Surrogate-model predictions

| formula | system | method | binding energy (positive if they attract) (B_C(0) + Ca_Si(+1) → B_C–Ca_Si(+1)) [eV] |
|---|---|---|---|
| zinc-blende carborundum | B-on-C substitution paired with a Ca-on-Si substitution | surrogate HSE | 1.97 |